B3MnSb in Cmcm
functional: ML-r2SCAN meta-GGA
elastic stiffness constant C33: 244 GPa

AsCu2Sr5 in C2
functional: ML-r2SCAN meta-GGA
elastic stiffness constant C33: 34 GPa

C12H17N3O3 in P-1
functional: ML-r2SCAN+rVV10
elastic stiffness constant C33: 27 GPa

Ta2(PO4)(P2O7) in P-1
functional: ML-r2SCAN+U
elastic stiffness constant C33: 98 GPa

Zr5Zn9W6F10 in P6/mmm
functional: ML-r2SCAN meta-GGA
elastic stiffness constant C33: 208 GPa

La6MoNi3O19Th3 in P-1
functional: ML-r2SCAN+U
elastic stiffness constant C33: 223 GPa

CdO7SrTa2 in Immm
functional: ML-r2SCAN meta-GGA
elastic stiffness constant C33: 266 GPa

MnV in P4/nmm
functional: ML-r2SCAN meta-GGA
elastic stiffness constant C33: 186 GPa

As2HfSc in I4_1/amd
functional: ML-r2SCAN meta-GGA
elastic stiffness constant C33: 234 GPa

O4PdTe in C2/c
functional: ML-r2SCAN meta-GGA
elastic stiffness constant C33: 107 GPa

SmO(OH) in P21/m
functional: ML-r2SCAN meta-GGA
elastic stiffness constant C33: 168 GPa

Al2Ga4NiRuZr4 in P4mm
functional: ML-r2SCAN meta-GGA
elastic stiffness constant C33: 216 GPa

AlHo2Nb2Pd3Pt6 in P-4
functional: ML-r2SCAN meta-GGA
elastic stiffness constant C33: 261 GPa

GeLa4S2Se in P2/m
functional: ML-r2SCAN+rVV10
elastic stiffness constant C33: 111 GPa

Al2La6Sn in P-62m
functional: ML-r2SCAN meta-GGA
elastic stiffness constant C33: 54 GPa

AgCa7 in I4/mmm
functional: ML-r2SCAN meta-GGA
elastic stiffness constant C33: 27 GPa